Machine-learning estimates, not calculations

| Crystal | Symmetry | System | Functional | Remark | Result |
|---|---|---|---|---|---|
| α-quartz SiO2 | - | Y substituting for Si neighboring Be substituting for Si (YSi–BeSi) | ML-predicted HSE06 | shallow levels aren't counted | (0/-) defect level below the bottom of the conduction band 5.24 eV |
| polar orthorhombic HfO2 | Pca2_1, orthorhombic | vacancy on the O sublattice neighboring K substituting for Hf (VO–KHf) | ML-HSE06 | shallow levels aren't counted | (2-/3-) defect level below the bottom of the conduction band 0.92 eV |
| periclase (MgO) | - | vacancy on the Mg sublattice neighboring C substituting for O (VMg–CO) | ML-HSE06 | shallow levels aren't counted | (4+/3+) defect level below the bottom of the conduction band 5.58 eV |
| c-In2O3 | - | Fe interstitial neighboring N substituting for O (Fe_i–N_O) | ML-HSE06 | shallow levels aren't counted | (3+/2+) defect level below the bottom of the conduction band 1.94 eV |
| sapphire (Al2O3) | - | Te substituting for O neighboring In substituting for Al (TeO–InAl) | ML-estimated HSE06 | shallow levels aren't counted | (2+/+) defect level below the bottom of the conduction band 6.35 eV |
| cassiterite (SnO2) | - | vacancy on the O sublattice neighboring S substituting for O (VO–SO) | ML-predicted HSE06 | shallow levels aren't counted | (8+/6+) defect level below the bottom of the conduction band 2.72 eV |
| zincblende GaAs | F-43m, cubic | vacancy on the Ga sublattice neighboring W substituting for Ga (VGa–WGa) | surrogate HSE06 | shallow levels aren't counted | (-/2-) defect level below the bottom of the conduction band 0.31 eV |
| β-Ga2O3 | - | F interstitial neighboring the Cl interstitial (F_i–Cl_i) | ML-estimated HSE06 | shallow levels aren't counted | (-/2-) defect level below the bottom of the conduction band 0.29 eV |
| α-GaN | - | Ca substituting for Ga neighboring C substituting for N (CaGa–CN) | ML-predicted HSE06 | shallow levels aren't counted | (0/-) defect level below the bottom of the conduction band 2.36 eV |
| 4H-SiC | P63mc | As on C's site next to C on Si's site | estimated HSE06 | shallow levels aren't counted | (+/0) defect level below the bottom of the conduction band 0.14 eV |
| C | Fd-3m, cubic | Ni interstitial neighboring an As substitutional (Ni_i–As_C) | ML-estimated HSE06 | shallow levels aren't counted | (2+/+) defect level below the bottom of the conduction band 4.48 eV |
| ZnTe | F-43m | Sc on Zn's site next to interstitial vanadium (V, which isn't a vacancy) | ML-estimated HSE06 | shallow levels aren't counted | (2+/+) defect level below the bottom of the conduction band 0.86 eV |
| 2H-MoS2 | P63/mmc | Ga on Mo's site next to interstitial Ni | ML-HSE06 | shallow levels aren't counted | (0/-) defect level below the bottom of the conduction band 1.33 eV |
| β-Si3N4 | - | Sn substituting for Si neighboring C substituting for N (SnSi–CN) | estimated HSE06 | shallow levels aren't counted | (0/-) defect level below the bottom of the conduction band 3.72 eV |
| h-BN | P6_3/mmc, hexagonal | vacancy on the N sublattice neighboring Cl substituting for N (VN–ClN) | estimated HSE06 | shallow levels aren't counted | (3+/2+) defect level below the bottom of the conduction band 4.57 eV |
| diamond cubic Si | Fd-3m | interstitial N next to interstitial vanadium (V, which isn't a vacancy) | surrogate HSE06 | shallow levels aren't counted | (+/0) defect level below the bottom of the conduction band 0.44 eV |